Surrogate-model predictions

We ran ML-predicted r²SCAN+rVV10 on Pm-3m ThRh3(110) on R-3m Bi(0001) and found that its work of separation is 2.68 J/m².
When the ZnAl2S4(100)/RbBr(100) interface is calculated with ML-predicted r²SCAN+rVV10, the work of separation is 0.27 J/m².
When the La2BiO2(101)/CoGe2(111) interface is calculated with ML-predicted r²SCAN+rVV10, the work of separation is 1.34 J/m².
We ran ML-predicted r²SCAN+rVV10 on the Mo5Ge3(101)/Nb(110) interface and found that its work of separation is 4.32 J/m².